triclinic Ca2 Hf2 Lu6 Te15 (space group P-1, No. 2) was studied in ML-r2SCAN+rVV10 (remark: without LO-TO splitting), where its highest phonon wavenumber at q = 0 (without LO–TO splitting) equals 191 cm⁻¹.

crystalline In3Al on amorphous ZrO2 was studied in ML-r2SCAN (remark: a learned potential made the glass), where its unrelaxed work of separation equals 1.07 J/m2.

Within ML-HSE06, triclinic As6 Ca1 Cd2 K4 Sn2 (space group P-1, No. 2) is found to have a high-frequency relative permittivity of 7.90.

Within ML-r2SCAN, the V_S^× defect in orthorhombic Ba1 S2 Se2 Ta2 (space group Pmm2, No. 25) (μ_S at the S-rich limit) is found to have a ΔEf of 4.12 eV.

W3Lu deposited on alumina was studied in ML-r2SCAN (remark: a learned potential made the glass; this method failed a lab check), where its gate electrode EWF equals 3.56 eV.

Cs4Ta7O14 (space group Pm) was studied in ML-r2SCAN, where its shear modulus μ equals 60 GPa.

Within ML-HSE06, the V_K defect in hexagonal Ge3 K2 O9 Zr1 (space group P6_3/m, No. 176) (remark: further charges may be stable) is found to have a (0/-) charge transition level above the VBM of 0.84 eV.

triclinic Au1 Cl4 H2 K5 O12 Pt2 S4 (space group P1, No. 1) was studied in ML-r2SCAN, where its shear modulus μ equals 7.8 GPa.